According to ML-r2SCAN+rVV10, the (10-4) surface of Rb2BaMnS6 (P21/m) has a surface energy of 0.35 J/m^2. According to ML-r2SCAN+U, a (114)-oriented surface of BaWO4 (barium tungsten oxide) (I41/a, #88) has a surface energy of 0.54 J/m^2. At the ML-DFT-r2SCAN level, a (010)-oriented surface of Ni3 Pt1 Si4 Ti12 (Cm, #8) shows a surface energy of 2.26 J/m^2. According to ML-DFT-r2SCAN, a (11-20)-oriented surface of Fe3 La3 Mo1 Ni1 O6 (P63/m, #176) has a surface energy of 1.08 J/m^2. At the ML-r2SCAN+rVV10 level, a (114)-oriented surface of Ag2 Li1 Sb1 Se4 (I-42m, #121) shows a surface energy of 0.40 J/m^2. At the ML-DFT-r2SCAN level, a (31-2)-oriented surface of Pd-Ag-Bi compound Pd8Ag2Bi (C2/m, #12) shows a surface energy of 1.24 J/m^2. At the ML-r2SCAN+rVV10 level, a (02-21)-oriented surface of ordered Zn0.5Cd0.5Te0.5Se0.5 (R3m, #160) shows a surface energy of 0.55 J/m^2. At the ML-DFT-r2SCAN level, a (100)-oriented surface of Ca3NiO3 (calcium nickel oxide) (C2/m, #12) shows a surface energy of 0.69 J/m^2.